| Crystal | Space group | System | Functional | Remark | Result |
|---|---|---|---|---|---|
| Ag2MgSiS4 | I-42m | (110) surface | ML-r²SCAN+rVV10 | - | specific surface energy 0.64 J m-2 |
| amorphous Al0.66Hf0.34OxNy (N/(N+O) = 0.23) | - | - | ML-r²SCAN+rVV10 | a learned potential made the glass | mass density 5.87 g/cm3 |